Machine-learning estimates

With an ML model of a learned potential, we obtain for amorphous Si18.9Y11.3Sr7.5O62.3 a dens. of 3.71 g/cm³.

Calculations on amorphous arsenic-tellurium-selenium (67 at.% As, 4 at.% Te and 29 at.% Se) with an ML model of a learned potential yield a dens. of 4.46 g/cm³.

With an ML model of a learned potential, we obtain for amorphous Al93Y7 oxynitride with 10% N a dens. of 3.16 g/cm³.

Calculations on amorphous Mg50Si50 oxynitride with 18% N with an ML model of a learned potential yield a dens. of 2.73 g/cm³.

Calculations on amorphous Si46Ta33La21 oxynitride with 10% N with an ML model of a learned potential yield a dens. of 5.13 g/cm³.

Calculations on amorphous Al14Si13.6Sc12.4O46.2N13.8 with an ML model of a learned potential yield a dens. of 3.09 g/cm³.

With an ML model of a learned potential, we obtain for amorphous Ta14.7Al14.3Ga5.1O65.9 a dens. of 5.33 g/cm³.

With an ML model of a learned potential, we obtain for amorphous As85Ti15 oxynitride with 28% N a dens. of 4.08 g/cm³.